Approximate values from a learned model (not first-principles results):

Crystal, Symmetry, Method, Result
rhombohedral ordered ScMg0.5Zn0.5Re2, R-3m, ML-r2SCAN, elastic modulus c12 139 GPa
hexagonal MnPt6Sc5, P-6m2, ML-r2SCAN, ε2 at 633 nm 12.2